Estimates for ideal, clean interfaces

| crystal | theory | remark | work of separation [J/m²] |
|---|---|---|---|
| Ti (0001) [P63/mmc]/Nb3Sn (111) [Pm-3n] interface | ML-predicted r2SCAN+rVV10 | - | 4.21 |
| MoGe2 (001) [Pnma]/Na (100) [Im-3m] interface | ML-predicted r2SCAN+rVV10 | - | 1.56 |
| F-43m GaN(110) on P-3m1 ZrS2(0001) | ML-predicted r2SCAN+rVV10 | - | 0.43 |
| NdZn (110) [Pm-3m]/Ni2Si (100) [Pnma] interface | ML-predicted r2SCAN+rVV10 | - | 3.3 |
| SrRuO3 (010) [Pnma]/La4Ti3O12 (10-14) [R-3] interface | ML-predicted r2SCAN+rVV10 | this method failed a lab check: work of separation | 1.6 |
| Cu3Al (100) [Pmmn]/K2Te (111) [Fm-3m] interface | ML-predicted r2SCAN+rVV10 | this method failed a lab check: work of separation | 0.43 |
| AcH2 (111) [Fm-3m]/HoTl (111) [Pm-3m] interface | ML-predicted r2SCAN+rVV10 | - | 1.47 |
| GaSe (0001) [P-6m2]/BAs (111)B [F-43m] interface | ML-predicted r2SCAN+rVV10 | - | 0.29 |
| interface between In (101) and OsO2 (101) | ML-predicted r2SCAN+rVV10 | this method has passed no lab check, and failed one on pairs that react | 1.44 |
| PdSb2 (111) [Pa-3]/TiSi2 (111) [Fddd] interface | ML-predicted r2SCAN+rVV10 | - | 2.19 |
| TiB (210) [Pnma]/NdMg2 (110) [Fd-3m] interface | ML-predicted r2SCAN+rVV10 | - | 2.4 |
| YbSi2 (10-11) [P6/mmm]/MoN (11-20) [P63mc] interface | ML-predicted r2SCAN+rVV10 | - | 2.63 |
| interface between Cu (111) and Sc2Si2O7 (110) | ML-predicted r2SCAN+rVV10 | this method failed a lab check: a work of adhesion's change between two substrates | 0.75 |
| NiAl (110) [Pm-3m]/MgAl2O4 (110) [Fd-3m] interface | ML-predicted r2SCAN+rVV10 | this method failed a lab check: work of separation | 1.42 |
| Rb2Se (110) [Fm-3m]/GaN (11-20) [P63mc] interface | ML-predicted r2SCAN+rVV10 | - | 0.7 |
| Ba2PCl (10-14) [R-3m]/NiF2 (100) [P42/mnm] interface | ML-predicted r2SCAN+rVV10 | - | 0.84 |